However they are worded, all statements below give machine-learned estimates of the named method's results, not calculations or measurements. Some random noise has been added.

Turning to one C atom in place of a host Si atom at the interface of amorphous HfSiO4 on Si(001) (remark: an idealized interface; a learned potential made the glass), the surrogate r2SCAN segregation energy amounts to -0.7 eV.
Here the neutral-pair binding energy (positive when the pair is more stable than its separate neutral parts) for a vacant O site in the first coordination shell of a single Au atom replacing Ti in rutile TiO2 is given by surrogate HSE06 as 4.5 eV.
In this work, the interfacial dopant segregation energy for a single N atom replacing Si at the interface between TaNi2 and SiGe(001) (remark: an idealized interface) at the surrogate r2SCAN level is about -3.57 eV.
The surrogate HSE06 result for the defect-defect binding energy of a defect pair in HfZrO4 (Pc) with a single Al atom replacing Hf next to As substituting for O (remark: all defects neutral) is 2.45 eV.
Based on surrogate r2SCAN, the interfacial work of separation (both surfaces relaxed, impurity retained by the one that binds it more strongly) for the Al3Sc(111)/Al-ended V2AlC(0001) (211 MAX structure) interface after the addition of 6.4 atoms of Si per square nanometre (remark: not checked against measurements) is estimated at 1.5 J/m2.
What does surrogate HSE06 give for the binding energy (cost of moving the two defects far apart, all species neutral) of an extra Au atom between lattice sites adjacent to Co on the Si sublattice in SiGe, ordered as zinc blende (the real alloy is random)? 2.3 eV.
Checked the surrogate HSE06 total binding energy (neutral cluster relative to all its separate neutral parts, positive if bound) for a dopant-vacancy complex of composition CTe2V in Si (Fd-3m) and got about 6.6 eV.
Entry for the NiGe/SiGe(001) heterointerface hosting an extra Pd atom between lattice sites (remark: an idealized interface): surrogate r2SCAN interface segregation energy (referenced to the dopant inside the semiconductor, negative if the best interface site attracts it) = about -1.3 eV.
In surrogate HSE06, the neutral complex binding energy associated with Si containing substitutional Mg and Ti occupying one Si site as nearest neighbours is 1.5 eV.
Density functional theory with surrogate r2SCAN puts the relaxed work of adhesion for W(110) on Co2Si-type Ni2Si(210) with a sheet density of 7.3e14 Si atoms per cm² between them (remark: not checked against measurements) at 2.7 J/m².
In the case of the TiN(001)/ZrO2(210) (polar orthorhombic hafnia structure) boundary decorated with Ti at a dose of 7.8e14 cm^-2 (remark: not checked against measurements), the relaxed separation energy per unit area from surrogate r2SCAN is 2.9 J/m2.
System: an extra Cu atom between lattice sites where Hf3Si2 meets Si(111) (remark: an idealized interface); functional: surrogate r2SCAN; bulk-to-interface transfer energy (dopant energy at the best interface site minus that in the semiconductor): -2.0 eV.
This section concerns the vanadium interstitial and Mo at a site normally held by Ti side by side in tetragonal SrTiO3, whose pair binding energy (neutral charge states, negative if unbound) in surrogate HSE06 is about 2.78 eV.
Entry for a vacancy whose nearest neighbours include three Te and one Be in Si (Fd-3m) (remark: all defects neutral): surrogate HSE06 overall binding energy = 10.1 eV.
Note that the surrogate r2SCAN+rVV10 film-substrate work of separation (including relaxation, with the impurity remaining on the surface where it is more stable) for a layer of In(101) on a substrate of Nb-ended 211 MAX-type Nb2AlC(0001) with C at 0.38 monolayer coverage sandwiched between them (remark: this method has passed no lab check, and failed one on pairs that react) is 2.3 J/m2.
At the surrogate r2SCAN level, the segregation energy per dopant atom for one Mo atom in an interstitial position at the interface of ScNiSi (relaxed from COD 1523283) on Si(001) (remark: an idealized interface) is -2.3 eV.
